Task: estimate the ML-r²SCAN+U result for MgTiW(LuO4)3 in Cc, #9.
Answer: electron band mass 10 m0

Task: estimate the ML-HSE result for CsLuO2 in R-3m, #166.
Answer: high-frequency dielectric constant 3.7

Q: What does ML-r²SCAN give for Ba3InCuHgS6 in P21/m?
A: The E_f is -1.5 eV atom⁻¹.

Q: What does ML-r²SCAN give for In2Sn4As9S14 in P4/mmm?
A: The electrical resistivity at 300 K is 99 μΩ cm.

Q: What does ML-r²SCAN give for Sr2Li2TeSF2 in P4mm, #99?
A: The predicted band gap Eg is 3.1 eV.

Q: What does ML-HSE06 + spin-orbit coupling give for the In0.5625Al0.4375As0.75P0.25/ZnxMg1−xSe (x = 0.5) heterojunction on GaSb(001) (remark: this method failed a lab check)?
A: The conduction-band edge of the second layer above that of the first layer is 0.3 eV.

Q: What does ML-r²SCAN give for YZnFe2Sn3 in C2/c, #15?
A: The αV/3 at 300 K is 15 10⁻⁶/K.

Task: estimate the ML-r²SCAN result for Li8Cu3AlSi4 in P-43m, #215.
Answer: incompressibility 71 GPa

Q: What does ML-r²SCAN+rVV10 give for La6ZrP2RuPt4 (100) in C2, #5?
A: The work function Φ is 2.9 eV.

Q: What does ML-r²SCAN+rVV10 give for W(110) in contact with CrB-structured TaB(111) (remark: this method failed a lab check)?
A: The W_sep is 5.5 J/m2.

Q: What does ML-r²SCAN+rVV10 give for Si29As23Te48 glass (at.%) (remark: a learned potential made the glass)?
A: The E-modulus is 21 GPa.

Task: estimate the ML-HSE06 + spin-orbit coupling result for In0.3125Ga0.6875As/In0.6875Al0.3125P on GaAs(001) (remark: this method failed a lab check).
Answer: valence-band edge of the first layer above that of the second layer 0.7 eV